Estimated by a model fitted to DFT

{"compound": "LaGaO₃(100) deposited on KH(110)", "method": "surrogate r²SCAN+rVV10", "work of separation [J m-2]": 0.98}
{"compound": "P42/mnm MoO2(101) on R-3m KDyS2(10-14)", "method": "surrogate r²SCAN+rVV10", "remark": "this method failed a lab check: work of separation", "work of separation [J m-2]": 0.99}
{"compound": "ScNiSb(110) deposited on Ba₂BiSbO₆(10-14)", "method": "surrogate r²SCAN+rVV10", "work of separation [J m-2]": 1.93}
{"compound": "P4/mbm Nb3B2(110) on Fm-3m NaI(110)", "method": "surrogate r²SCAN+rVV10", "remark": "this method failed a lab check: work of separation", "work of separation [J m-2]": 0.88}